# Predictions of a model fitted to DFT for real and hypothetical materials

Tl4ZnBr6 (P4/mnc) was studied in ML-r2SCAN+rVV10 shifted to the HSE06 gap, where its estimated onset above band gap equals 0.312 eV.
Within ML-r2SCAN shifted to the HSE06 gap+SOC, Cs6PtF8 (R-3) is found to have an estimated onset above band gap of 0.332 eV.
Within ML-r2SCAN+U shifted to the HSE06 gap, LiBaNbO4 (Pnma) is found to have an estimated onset above band gap of 0.210 eV.
Within ML-r2SCAN+U shifted to the HSE06 gap, Na2MnF6 (P42/mnm) is found to have an estimated onset above band gap of 0.238 eV.
Sc2GaCrS6 (R3) was studied in ML-r2SCAN shifted to the HSE06 gap, where its estimated onset above band gap equals 0.221 eV.
Within ML-r2SCAN+rVV10 shifted to the HSE06 gap, TlCrO3 (R-3) is found to have an estimated onset above band gap of 0.643 eV.
K3LuSi3O9 (Pmn21) was studied in ML-r2SCAN shifted to the HSE06 gap, where its estimated onset above band gap equals 0.806 eV.
Within ML-r2SCAN+U shifted to the HSE06 gap, NiAsO4 (P21) is found to have an estimated onset above band gap of 0.060 eV.
C10Ag18N2O7Zn (P-1) was studied in ML-r2SCAN+rVV10 shifted to the HSE06 gap, where its estimated onset above band gap equals 0.396 eV.
CsNbO(MoO4)2 (Pnma) was studied in ML-r2SCAN shifted to the HSE06 gap, where its estimated onset above band gap equals 0.215 eV.
Fr2ZrV3Ag3O12 (P1) was studied in ML-r2SCAN shifted to the HSE06 gap, where its estimated onset above band gap equals 0.138 eV.
H6CN2O (Cm) was studied in ML-r2SCAN+rVV10 shifted to the HSE06 gap, where its estimated onset above band gap equals 0.267 eV.
SrRuSiO5 (C2/c) was studied in ML-r2SCAN+U shifted to the HSE06 gap, where its estimated onset above band gap equals 0.147 eV.
Within ML-r2SCAN shifted to the HSE06 gap, NaLi2N (Fm-3m) is found to have an estimated onset above band gap of 0.199 eV.
Sm2TiO5 (P2) was studied in ML-r2SCAN shifted to the HSE06 gap (remark: 4f levels left out), where its estimated onset above band gap equals 0.146 eV.
Within ML-r2SCAN+U shifted to the HSE06 gap, ZrTiVO6 (P21) is found to have an estimated onset above band gap of 0.113 eV.
LiTlSe5 (P-1) was studied in ML-r2SCAN+rVV10 shifted to the HSE06 gap, where its estimated onset above band gap equals 0.219 eV.
Within ML-r2SCAN+U shifted to the HSE06 gap, Ca2LuMoO6 (P63/mmc) is found to have an estimated onset above band gap of 0.372 eV.
Within ML-r2SCAN+rVV10 shifted to the HSE06 gap, Na2BaBr4 (Amm2) is found to have an estimated onset above band gap of 0.314 eV.
Within ML-r2SCAN shifted to the HSE06 gap, KNp3Cr5S13 (P21/c) is found to have an estimated onset above band gap of 0.088 eV.
RaBiF5 (C2/c) was studied in ML-r2SCAN shifted to the HSE06 gap+SOC, where its estimated onset above band gap equals 0.083 eV.
Within ML-r2SCAN+rVV10 shifted to the HSE06 gap, CsAlSb (C2/m) is found to have an estimated onset above band gap of 0.468 eV.
Ra2CuO2Cl (R3) was studied in ML-r2SCAN+rVV10 shifted to the HSE06 gap, where its estimated onset above band gap equals 0.300 eV.
Within ML-r2SCAN+rVV10 shifted to the HSE06 gap, Ca2MgBr6 (C2/m) is found to have an estimated onset above band gap of 0.201 eV.